Calculated results with some random noise added

BeO [P63mc], Ga migration by the interstitial mechanism, wurtzite, charge +3 / approximate r²SCAN / barrier to migration along the (0 0 1) plane: 1.67 eV
polar orthorhombic HfO2 [Pca2_1], interstitial Co (Co_i) diffusion, q=0, unpaired electrons: 1 / approximate HSE06 / migration energy along [0 0 1]: 1.69 eV
diamond cubic Si [Fd-3m], P on Si's site next to Sb on Si's site / approximate HSE06 / trap level Et − Ev (+/2+): 0.92 eV
2H-MoS2 [P63/mmc], F on S's site next to a vacancy of Mo / approximate HSE06 (remark: F_S–v_Mo(-3) may not be converged; at or just beyond a band edge in HSE06) / trap level Et − Ev (3-/2-): 1.24 eV
monoclinic ZrO2, La-Ti pair (La_Zr–Ti_Zr) / approximate HSE06 / pair binding energy for neutral defects (positive if bound): 1.19 eV
C-type Y2O3, Al-H pair (Al_Y–H_i) / approximate HSE06 / pair binding energy for neutral defects (positive if bound): 0.23 eV
4H-SiC, Al-B pair (Al_Si–B_Si) / approximate HSE06 / pair binding energy for (Al_Si-B_Si)^- from Al_Si^- + B_Si^0 (positive if bound): 0.3 eV
zincblende GaP, S-vacancy pair (S_P–V_P) / approximate HSE06 (remark: the host may rearrange around S_P–v_P(0); S_P–v_P(-1) can rearrange into a lower defect; the host may rearrange around S_P–v_P(-1); S_P–v_P can rearrange into a lower defect) / trap level Et − Ev (-/0): 1.47 eV